Estimates from a network trained on simulations for known or invented materials (not simulated directly)

Q: What does ML-r²SCAN+rVV10 give for CoSbTe3 in R3m, No. 160?
A: The estimated band gap is 0.00 eV.

Task: estimate the ML-r²SCAN+rVV10 result for MgCdSeS in R3m.
Answer: electron effective mass 0.196 electron masses